Machine-learning estimates, not calculations

{"formula": "gallium arsenide (GaAs)", "case": "Cl-W pair (Cl_As–W_Ga)", "xc": "surrogate hybrid DFT (HSE06)", "binding energy (positive if they attract) (Cl_As(+2) + W_Ga(+1) → Cl_As–W_Ga(+3)) [eV]": -0.03}
{"formula": "α-quartz silica", "sg": "#154", "case": "Hf-Nb pair (Hf_Si–Nb_Si)", "xc": "surrogate hybrid DFT (HSE06)", "binding energy (positive if they attract) (Fermi level at mid-gap) [eV]": 0.13}
{"formula": "C", "sg": "Fd-3m", "case": "Bi migration by the interstitial mechanism, diamond-cubic, charge +1", "xc": "ML-predicted DFT (r2SCAN)", "migration barrier [eV]": 4.76}
{"formula": "baddeleyite-type hafnium oxide", "case": "Nb-Ti pair (Nb_Hf–Ti_Hf)", "xc": "ML-predicted hybrid DFT (HSE06)", "binding energy (positive if they attract) (Nb_Hf(-1) + Ti_Hf(-1) → Nb_Hf–Ti_Hf(-2)) [eV]": -0.17}
{"formula": "2H-MoS2", "sg": "P63/mmc", "case": "La on Mo's site next to P on S's site", "xc": "ML-estimated hybrid DFT (HSE06)", "binding energy (positive if they attract) (La_Mo(-1) + P_S(-1) → La_Mo–P_S(-2)) [eV]": -0.59}
{"formula": "α-alumina", "sg": "#167", "case": "Ba-Cu pair (Ba_Al–Cu_i)", "xc": "ML-predicted hybrid DFT (HSE06)", "remark": "shallow levels aren't counted", "transition level above valence band (0/-2) [eV]": 7.45}
{"formula": "zincblende zinc sulfide", "sg": "#216", "case": "Ti-vacancy pair (Ti_Zn–V_Zn)", "xc": "surrogate hybrid DFT (HSE06)", "remark": "shallow levels aren't counted", "transition level above valence band (+2/0) [eV]": 0.21}
{"formula": "silicon (Si)", "case": "Cr-F pair (Cr_i–F_i)", "xc": "ML-predicted hybrid DFT (HSE06)", "binding energy (positive if they attract) (Cr_i(+1) + F_i(+1) → Cr_i–F_i(+2)) [eV]": -0.07}
{"formula": "zincblende silicon carbide", "case": "Cl-Fe pair (Cl_C–Fe_i)", "xc": "estimated hybrid DFT (HSE06)", "remark": "shallow levels aren't counted", "transition level above valence band (+2/+1) [eV]": 1.56}
{"formula": "rutile SnO2", "sg": "P42/mnm", "case": "Li on Sn's site next to a vacancy of O", "xc": "ML-predicted hybrid DFT (HSE06)", "remark": "shallow levels aren't counted", "transition level above valence band (+1/0) [eV]": 0.62}
{"formula": "orthorhombic yttrium fluoride", "sg": "#62", "case": "interstitial Nb diffusion, 5+ charge state", "xc": "surrogate DFT (r2SCAN)", "migration barrier [eV]": 2.51}
{"formula": "HZO (HfZrO4)", "sg": "#7", "case": "Ti-Cu pair (Ti_Zr–Cu_i), an ordered alloy", "xc": "ML-hybrid DFT (HSE06)", "remark": "shallow levels aren't counted", "transition level below conduction band (+1/0) [eV]": 2.09}